At the ML-HSE06 hybrid DFT level, triclinic O₅SeTa (P1) shows a high-frequency dielectric constant of 3.48.

According to ML-r2SCAN meta-GGA, monoclinic F₂Mg₃Nb₄O₁₂ (C2/c) has a r2SCAN high-frequency relative permittivity of 4.10.